Estimates, from a fitted model

ML-estimated atomic volume [Å³]
ScH4SeOF3: 12.7
Sr4ScO10Pr3: 15.8
Mo3GdCs3O12: 20
Rb3Tb2Br9 (R-3c): 35
C4Ta9P6O39: 14.2
CuSeH8NC7O: 10.7
Tl2SF6: 17.9
AlC6Cl4N2O2F14 (P21/c): 15.6
Mn4LuBa2As5: 24
Y3NaAs3: 24
PrKMgZn3S6: 22
Ba2BiIO7: 15.9
Y2ErIO4: 17.4
NbPS4: 22
Zn3Li4P3O12F: 11.2
CsIn(SeO3)2: 17.2
Sr2Eu2ZnPtO8: 13.5
AlSrIO2: 21
SrSb3BrF20: 15.9
LiNdSi2S6: 21
Ir4K2S3V: 19.9
TiSAs (Immm, orthorhombic): 16.7
Sr2Sb4BeAg9As: 22
CoPBr4NO4: 22
Zr0.4Sn0.6O2: 12.0
PtMn2: 14.5
Al2La2LiGe4: 21
LiP4H8NO2: 11.6
Sn2BaH4O6: 12.3
Cu3Nd9O28V3W2: 12.5
Na2Yb: 40
Ta2Ce3Se2N5: 16.6